Surrogate-model predictions

formula	symmetry	system	functional	remark	result
theta-Al2O3	-	substitutional P on the O site and a vacancy on the Al sublattice on neighbouring sites	ML-HSE06	-	complex binding energy, P_O(+3) + v_Al(-1) → P_O–v_Al(+2) 7.23 eV
HfZrO4	Pc	W_Hf-V_Hf complex, an ordered alloy	ML-predicted HSE06	shallow levels aren't counted	energy of the -3/-4 transition above the valence band top 4.29 eV
monoclinic HfO2	-	O vacancy paired with interstitial Ni	ML-HSE06	-	defect-pair binding energy for v_O(0) + Ni_i(0) → v_O–Ni_i(0) 1.09 eV
rutile SnO2	-	nearest-neighbour configuration of substitutional Ni on the Sn site and the Ca_Sn substitutional defect	ML-predicted HSE06	shallow levels aren't counted	thermodynamic -2/-3 level above the valence band 2.29 eV
cubic Y2O3	Ia-3	Ge at an Y site beside a C atom occupying an O site	estimated HSE06	-	binding energy (attraction positive) for C_O(-2) + Ge_Y(-1) → C_O–Ge_Y(-3) 0.68 eV
monoclinic ZrO2	P21/c	complex of the Ni interstitial and one Ti atom in place of a host Zr atom at nearest-neighbour separation	ML-HSE06	-	binding energy, neutral complex from neutral partners 0.53 eV
β-Ga2O3	C2/m	Mo occupying one Ga site directly beside Zn substituting for Ga	ML-estimated HSE06	-	binding energy (positive if they attract) (Fermi level at the host's own trapped hole's level) 0.15 eV
InGaZnO4	P2/m	Ga_In-Sc_Ga complex, an ordered alloy	ML-predicted HSE06	-	pair binding energy (Ga_In(+1) + Sc_Ga(0) → Ga_In–Sc_Ga(+1)) 0.08 eV
cuprite Cu2O	-	Pt(i) in the +1 charge state	ML-r2SCAN	-	hopping barrier for long-range diffusion 0.73 eV
rhombohedral LaAlO3	R-3c	Fe on Al's site next to Ta on La's site	surrogate HSE06	-	binding energy of the pair in charge state -2 0.37 eV
α-quartz SiO2	-	antimony in place of one silicon atom beside hafnium substituting for silicon	estimated HSE06	-	binding energy for all-neutral constituents 0.18 eV
silicon	-	nearest-neighbor pair of an extra, interstitial Co atom and a C interstitial	ML-estimated HSE06	-	binding energy (positive if they attract) (C_i(0) + Co_i(+1) → C_i–Co_i(+1)) 0.99 eV
bixbyite In2O3	-	nearest-neighbour pair of the Te_O substitutional defect and the Hf_In substitutional defect	estimated HSE06	-	stabilization energy of the pair in Hf_In(+1) + Te_O(0) → Hf_In–Te_O(+1) 0 eV
hafnon (HfSiO4)	-	C substituting for O paired with Lu in place of one Si atom	surrogate HSE06	-	pair binding energy at total charge -2 -0.51 eV
molybdenite (MoS2)	P63/mmc	Mg on Mo's site next to Sr on Mo's site	ML-predicted HSE06	-	association energy for Mg_Mo(-1) + Sr_Mo(0) → Mg_Mo–Sr_Mo(-1) 1.55 eV
wurtzite GaN	-	complex of substitutional Na on the Ga site and a single Cu interstitial at nearest-neighbour separation	ML-predicted HSE06	-	association energy for Na_Ga(-2) + Cu_i(+1) → Na_Ga–Cu_i(-1) 1.74 eV
4H-SiC	-	Ge on Si's site next to interstitial Si	ML-estimated HSE06	-	association energy for Ge_Si(0) + Si_i(0) → Ge_Si–Si_i(0) -0.11 eV
tetragonal SrTiO3	-	I on O's site next to S on O's site	ML-HSE06	-	charge-neutral pair binding energy 0.06 eV
CuAu-I ordered InGaAs2	P-4m2	Sn in place of one In atom paired with a Cl_i interstitial, an ordered alloy	surrogate HSE06	-	binding energy when E_F lies at mid-gap 0.25 eV
wurtzite ZnO	P63mc	nearest-neighbor pair of interstitial Li and C substituting for Zn	ML-predicted HSE06	-	Fermi-level-dependent binding energy at the valence band's top -0.29 eV
ZnSe	F-43m	interstitial C atom, q = +4, zinc-blende	estimated HSE06	-	activation energy for migration 1.57 eV
germanium	-	C on Ge's site next to Pd on Ge's site	ML-predicted HSE06	-	binding energy (attraction positive) for C_Ge(0) + Pd_Ge(-2) → C_Ge–Pd_Ge(-2) 0.29 eV
ZnTe	F-43m	nearest-neighbor pair of Ti at a Zn site and P replacing a Te atom	surrogate HSE06	shallow levels aren't counted	thermodynamic 0/-1 level above the valence band 1.17 eV
BN	F-43m	Na on B's site next to Si on B's site	ML-HSE06	-	complex binding energy, Na_B(-1) + Si_B(+1) → Na_B–Si_B(0) 1.07 eV
zinc-blende SiGe	-	one O atom in place of a host Si atom in the first coordination shell of interstitial Li, an ordered alloy	surrogate HSE06	-	binding energy of the pair in charge state +1 0.77 eV
C-type Sc2O3	-	nearest-neighbour pair of Mn at an interstitial site and the Re-on-Sc substitution	estimated HSE06	shallow levels aren't counted	+3/+2 charge-state transition energy above the VBM 2.66 eV
GeO2	P3121	Ag(i), q = +2, α-quartz	surrogate HSE06	-	kinetic barrier to long-range diffusion 0.24 eV
rhombohedral LiTaO3	-	W atom at an interstitial site in charge state +1	surrogate HSE06	-	long-range migration barrier 1.82 eV
diamond	-	S-on-C substitution adjacent to one Se atom in place of a host C atom	ML-HSE06	shallow levels aren't counted	transition level below conduction band (+1/0) 2.47 eV
wurtzite BeO	-	complex of copper replacing a beryllium atom and interstitial hydrogen	estimated HSE06	-	neutral complex dissociation energy 3.94 eV
CdTe	F-43m	migration of interstitial titanium, zinc-blende, charge +4	estimated r2SCAN	-	long-range migration barrier 1.35 eV
zinc-blende GaAs	F-43m	C on the As site next to interstitial H	surrogate HSE06	-	binding energy, neutral complex from neutral partners 2.71 eV